{"compound": "BiRe2CaBa3N15", "space_group": "#2", "method": "ML-r2SCAN", "energy spacing of the two uppermost valence bands [eV]": 0.075}
{"compound": "Dy2H16C22SN4O16", "space_group": "Cm", "method": "ML-r²SCAN+rVV10", "energy spacing of the two uppermost valence bands [eV]": 0.122}
{"compound": "CdNaBr3", "space_group": "#148", "method": "ML-r²SCAN+rVV10", "energy spacing of the two uppermost valence bands [eV]": 0.001}
{"compound": "C15H14Bi2OSe", "space_group": "#2", "method": "ML-r²SCAN+rVV10", "energy spacing of the two uppermost valence bands [eV]": 0.034}